* AgMg(110) on In2O3(0001) (corundum structure): ML-r2SCAN+rVV10 interfacial separation 1.77 Å
* barentsite (Na<sub>7</sub>Al(CO<sub>3</sub>)<sub>2</sub>(HCO<sub>3</sub>)<sub>2</sub>F<sub>4</sub>): ML-r2SCAN shifted to the HSE06 gap RI at 589 nm 1.49